Rough figures, taken from calculations and perturbed at random.

Entry for substitutional O on the C site next to substitutional B on the Si site (O_C–B_Si) in 4H-SiC (No. 186): approximate HSE06 binding energy (positive if they attract) (B_Si(-1) + O_C(+2) → B_Si–O_C(+1)) = 2.55 eV.
Checked the approximate r2SCAN binding energy (positive if they attract) (Si_Ga(+1) + v_Zn(-2) → Si_Ga–v_Zn(-1)) for Si on Ga's site next to a vacancy of Zn in InGaZnO4 (P2/m, an ordered alloy) and got about 0.7 eV.
Turning to a native O interstitial next to substitutional W on the Hf site (O_i–W_Hf) in HfZrO4 (No. 7, modeled as an ordered alloy) (remark: W_Hf–O_i(-6) may not be converged; some electrons of W_Hf–O_i(-6) may be the host's own; some electrons of W_Hf(-6) may be the host's own; W_Hf(-6) may not be converged; the host may rearrange around W_Hf(-6)), the approximate HSE06 binding energy (positive if they attract) (Fermi level at the conduction band's bottom) amounts to about -0.08 eV.
Here the binding energy (positive if they attract) (Al_Zr(+1) + Y_Zr(0) → Al_Zr–Y_Zr(+1)) for substitutional Y on the Zr site next to substitutional Al on the Zr site (Y_Zr–Al_Zr) in HfZrO4 (No. 7, modeled as an ordered alloy) (remark: the host may rearrange around Al_Zr–Y_Zr(+1); the host may rearrange around Al_Zr(+1)) is given by approximate r2SCAN as 0.94 eV.
Based on approximate HSE06, the binding energy (positive if they attract) (Hf_Si(0) + v_Si(-1) → Hf_Si–v_Si(-1)) for a vacant Si site next to substitutional Hf on the Si site (Va_Si–Hf_Si) in β-Si3N4 (No. 176) (remark: the host may rearrange around Hf_Si–v_Si(-1); Hf_Si–v_Si can rearrange into a lower defect; v_Si can rearrange into a lower defect) is estimated at 1.66 eV.
For a vacant Ga site next to substitutional Zn on the Ga site (Va_Ga–Zn_Ga) in beta-Ga2O3 (remark: Zn_Ga–v_Ga(-3) may not be converged; Zn_Ga–v_Ga can rearrange into a lower defect; the host may rearrange around v_Ga(-2); v_Ga can rearrange into a lower defect), the approximate PBE0 binding energy (positive if they attract) (Zn_Ga(-1) + v_Ga(-2) → Zn_Ga–v_Ga(-3)) is about -0.19 eV.
Approximate r2SCAN puts the binding energy (positive if they attract) (C_N(-1) + Zr_Al(0) → C_N–Zr_Al(-1)) for substitutional Zr on the Al site next to substitutional C on the N site (Zr_Al–C_N) in wurtzite AlN at about 0.2 eV.
